Rough figures, taken from calculations and perturbed at random

Formula	Space group	System	Method	Remark	Result
zinc-blende GaAs	F-43m	B on Ga's site next to In on Ga's site	approximate HSE	-	binding energy (positive if they attract) (B_Ga(0) + In_Ga(0) → B_Ga–In_Ga(0)) 0.27 eV
ferroelectric orthorhombic HfO2	-	pair made of a strontium atom occupying a hafnium lattice site and a titanium atom occupying a hafnium lattice site	approximate HSE	-	binding energy (positive if they attract) (Sr_Hf(-2) + Ti_Hf(-1) → Sr_Hf–Ti_Hf(-3)) 0.05 eV
wurtzite GaN	P63mc	Mg on Ga's site next to a vacancy of Ga	approximate HSE	Mg_Ga–v_Ga(+2) can rearrange into a lower defect; the host may rearrange around Mg_Ga–v_Ga(+2); Mg_Ga–v_Ga can rearrange into a lower defect	binding energy (positive if they attract) (Mg_Ga(0) + v_Ga(+1) + h⁺ → Mg_Ga–v_Ga(+2)) 1.82 eV
4H-SiC	P63mc, No. 186	pair made of a boron atom occupying a silicon lattice site and a magnesium atom occupying a silicon lattice site	approximate HSE	B_Si–Mg_Si can rearrange into a lower defect	binding energy (positive if they attract) (between neutral defects) 0.74 eV